Estimated by a model fitted to DFT

HfO2 (space group Pca21), Se on O's site next to Ta on Hf's site by estimated HSE (remark: shallow levels aren't counted) -> transition level ε(−/2−) measured from the VBM 5.18 eV